Approximate values from a learned model for possibly hypothetical materials.

ML-HSE06 predicts that the (100) facet of In1 La1 Ni1 O6 Ru1 [P21] (from the bulk band edges) has an ionisation energy of 5.44 eV. ML-r2SCAN predicts that Mg1 N3 Ti1 Y1 [Cc] has a high-frequency dielectric constant of 6.93. ML-r2SCAN+rVV10 predicts that amorphous 68.4SiO2·25Al2O3·6.6P2O5 (remark: a learned potential made the glass) has a formation energy per atom of -2.96 eV atom⁻¹. ML-HSE06 predicts that LiSeI3 [Cmc21] has a predicted band gap of 1.86 eV. ML-r2SCAN gives Co3 Zr1 [Pm-3m] (remark: without LO-TO splitting) a top zone-centre optical mode of 251 cm⁻¹. ML-r2SCAN gives a dilute As solute in Al [P63/mmc] a heat of solution with respect to the pure elemental solute of 0.74 eV. ML-r2SCAN predicts that Al72 Sc23 Sr1 [P-6m2] has an enthalpy of formation of -0.40 eV atom⁻¹. ML-HSE06 gives Li2 Ni2 Pt3 Ta8 Zr1 [I-4m2] a predicted band gap of 0.00 eV. ML-HSE06 gives Cs2 Ga1 Li1 P2 [P42nm] a predicted band gap of 1.67 eV. ML-r2SCAN+U predicts that Ba1 Mn2 O4 [P21/m] (temp. 300 K) has a k_L (no isotope scattering) of 5.7 W/(m K). ML-r2SCAN+rVV10 with HSE06 band edges gives P21/m MoTe2(001) on I-42m Cu2CdGeTe4(110) (remark: this method failed a lab check) an n-SBH of 0.33 eV. ML-r2SCAN+rVV10 predicts that amorphous Hf60Zr40 oxynitride with 41% N (remark: a learned potential made the glass) has a Young's modulus E of 158 GPa. ML-r2SCAN+rVV10 predicts that Ru(0001) on WB(110) (α-MoB structure) (remark: this method failed a lab check) has an interfacial work of separation of 4.74 J/m^2. ML-r2SCAN predicts that an Y3Sc/HfO2 gate stack (remark: a learned potential made the glass; this method failed a lab check) has an effective work function of the metal on the dielectric of 3.32 eV. ML-r2SCAN+rVV10 predicts that amorphous 42.9Lu2O3·31.4WO3·25.7PbO (remark: a learned potential made the glass) has a dens. of 8.42 g cm⁻³. ML-r2SCAN+rVV10 gives Ac2ZnSiN4 [P3121] a predicted band gap of 2.25 eV. ML-HSE06 on a learned potential's paths gives Y migration by the vacancy mechanism in Y2Si2O7 [C2/m] (charge: 3, path: the easiest) a diffusion energy barrier of 1.43 eV. ML-r2SCAN+rVV10 gives the (001) facet of Ge1 O6 V2 [P-1] an ionisation energy of 6.32 eV. ML-r2SCAN predicts that a crystalline TcCr/Al2O3 gate stack (remark: a learned potential made the glass) has an ideal work of separation with unrelaxed surfaces of 2.51 J/m^2. ML-r2SCAN+rVV10 gives amorphous Si20C57N23 (mass density 3.194 g cm⁻³) (remark: a learned potential made the glass) a Young's modulus E of 406 GPa. ML-HSE06 gives C16H17ClO6 [I4/m] a predicted band gap of 4.40 eV. ML-HSE06 on a learned potential's paths predicts that O migration by the vacancy mechanism in KIn(TeO3)2 [Pnma] (charge: -2, path: the easiest) has a diffusion energy barrier of 0.56 eV. an ML model of a dielectric-dependent hybrid + spin-orbit coupling predicts that β-Al0.5In0.25Ga1.25O3/β-Al0.75In0.25GaO3 on β-Ga2O3(010) (remark: this method failed a lab check) has a band offset VBM(first layer) − VBM(second layer) of 0.08 eV. an ML model of a dielectric-dependent hybrid + spin-orbit coupling predicts that NaTaO3/NaSbO3 on PbSnO3(001) (remark: this method failed a lab check) has a band offset VBM(first layer) − VBM(second layer) of 0.37 eV. ML-r2SCAN+rVV10 gives amorphous Si50Al25Y25 oxynitride with 73% N (remark: a learned potential made the glass) a Young's modulus E of 172 GPa. ML-r2SCAN+U predicts that Ba1 Cu4 O16 Sr1 V4 [I-42d] has an enthalpy of formation of -2.15 eV atom⁻¹. ML-r2SCAN+rVV10 gives C6H6NNaO3S [P21/c] a modulus of rigidity of 8.3 GPa. ML-r2SCAN with HSE06 band edges predicts that CuS2 in contact with AlGaN2 (10-10) (remark: this method failed a lab check) has an n-SBH of 1.95 eV. ML-HSE06 + spin-orbit coupling gives a HgxZn1−xSe (x = 0.0625)/Si1−xGex (x = 0.25) heterostructure, (110) orientation, at the in-plane lattice constant of GaAs (remark: this method failed a lab check) a band offset CBM(second layer) − CBM(first layer) of -0.17 eV. ML-r2SCAN gives an amorphous SiO2/HfO2 gate stack with 50% Na–50% Nb oxide dipole layer (remark: a learned potential made the glass; this method failed a lab check; the HfO2 is largely crystalline) a Vth change of -1.029 V. ML-r2SCAN+rVV10 predicts that bilayer CuSeBr (remark: this method failed a lab check) has a work of adhesion of 0.303 J/m^2. ML-PBEsol + spin-orbit coupling predicts that Ge1 Ni1 Si1 Zr2 [C2/m] has an electron-phonon resistivity at 300 K of 63 μΩ cm.